Machine-learning estimates, not calculations

| Formula | Theory | Work of separation [J/m2] |
|---|---|---|
| ScSe(100) (Fm-3m) covered by NbAs2(20-1) (C2/m) | estimated r²SCAN+rVV10 | 1.8 |
| Cmcm ZrSi(111) on Pm-3m Po(100) | estimated r²SCAN+rVV10 | 1.1 |